- CS2 in P21/c, O on S's site: ML-PBE0 (remark: further charges may be stable) ε(+/0) − Ev 0.02 eV
- LaCuSe2 in P21/c, H on Se's site: ML-r2SCAN with HSE06 band edges (remark: further charges may be stable) ε(+/0) − Ev 0.68 eV
- SrMgSi2S6 in I4/mcm, As_S: ML-HSE06 (remark: further charges may be stable) ε(+/0) − Ev 1.24 eV
- Na14Cd2O9 in P-3, interstitial H: ML-HSE06 (remark: further charges may be stable) ε(+/0) − Ev 2.79 eV
- FeSbSe in P2_1/c, F_Se: ML-r2SCAN with HSE06 band edges (remark: further charges may be stable) ε(+/0) − Ev 0.43 eV
- ordered As2Te0.5Se2.5 in Cm, F_Se: ML-r2SCAN with HSE06 band edges (remark: further charges may be stable) ε(+/0) − Ev 0.87 eV
- CuGa3As2Se2 in P-4m2, Th_Cu: ML-r2SCAN with HSE06 band edges (remark: further charges may be stable) ε(+/0) − Ev 0.96 eV
- CdInAsS in R3m, Mo_As: ML-r2SCAN+rVV10 with HSE06 band edges (remark: further charges may be stable) ε(+/0) − Ev 0.44 eV
- InF3 in Pnma, Vac_F: ML-r2SCAN with HSE06 band edges (remark: further charges may be stable) ε(+/0) − Ev 5.17 eV
- Ga4PoTe3Cl4 in Pnnm, Vac_Ga: ML-HSE06 (remark: further charges may be stable) ε(+/0) − Ev 0.56 eV
- Sc2AlIn9N12 in Pm, Vac_N: ML-DD-RSH-CAM (remark: further charges may be stable) ε(+/0) − Ev 1.69 eV
- 1:2 ordered perovskite Ba3MgNb2O9, Zn_Nb: ML-HSE06 (remark: further charges may be stable) ε(+/0) − Ev 0.67 eV
- CaBe2Sb2 in P-3m1, La_Ca: ML-r2SCAN+rVV10 with HSE06 band edges (remark: further charges may be stable) ε(+/0) − Ev 0.68 eV
- Ca2(Te2O5)(TeO3) in P-1, Li_i: ML-HSE06 (remark: further charges may be stable) ε(+/0) − Ev 3.25 eV
- Sr3Al2As4 in C2/c, Si on Al's site: ML-r2SCAN+rVV10 with HSE06 band edges (remark: further charges may be stable) ε(+/0) − Ev 1.46 eV
- K3TlCe2S6 in C2/m, F_S: ML-r2SCAN+rVV10 with HSE06 band edges (remark: further charges may be stable) ε(+/0) − Ev 1.00 eV
- Mg2Si2As3P in C2, Eu on Mg's site: ML-r2SCAN with HSE06 band edges (remark: further charges may be stable) ε(+/0) − Ev 0.49 eV
- ordered GeTe0.875Se0.125 in R3m, As_Ge: ML-r2SCAN+rVV10 with HSE06 band edges (remark: further charges may be stable) ε(+/0) − Ev 0.50 eV
- lapieite (CuNiSbS3), F_S: ML-r2SCAN with HSE06 band edges (remark: further charges may be stable) ε(+/0) − Ev 0.71 eV
- MgSnAsP in I212121, As vacancy: ML-DD-RSH-CAM (remark: further charges may be stable) ε(+/0) − Ev 0.75 eV
- NaAuF4 in C2/c, Vac_F: ML-HSE06 (remark: further charges may be stable) ε(+/0) − Ev 1.90 eV
- ferroelectric orthorhombic HfO2, Hf_i: ML-HSE06 (remark: further charges may be stable) ε(+/0) − Ev 4.45 eV
- Cd(NH3)CO3 in Pna2_1, N_O: ML-r2SCAN+rVV10 with HSE06 band edges (remark: further charges may be stable) ε(+/0) − Ev 0.01 eV
- Zn5Cd5Ge8P12 in P-1, P_Zn: ML-HSE06 (remark: further charges may be stable) ε(+/0) − Ev 0.49 eV